Surrogate-model predictions

Compound & Symmetry & Case & Functional & Remark & Result \\
\hline
Al2O3 & - & W_Al + V_Al complex in charge state -2, θ-phase & ML-estimated HSE06 & - & migration enthalpy 3.06 eV \\
InGaZnO4 & P2/m & Ca_Zn-Zr_Ga complex, an ordered alloy & ML-estimated HSE06 & - & fixed-charge binding energy for Ca_Zn(0) + Zr_Ga(+1) → Ca_Zn–Zr_Ga(+1) 0.11 eV \\
4H-SiC & P63mc & B_C-Mg_Si complex & ML-predicted HSE06 & - & binding energy (positive if they attract) (B_C(0) + Mg_Si(+1) → B_C–Mg_Si(+1)) 1.51 eV \\
wurtzite ZnO & - & vacancy left by a missing O atom paired with the P_Zn substitutional defect at nearest-neighbour distance & estimated HSE06 & shallow levels aren't counted & distance of the +3/+1 level below the conduction band 0.87 eV \\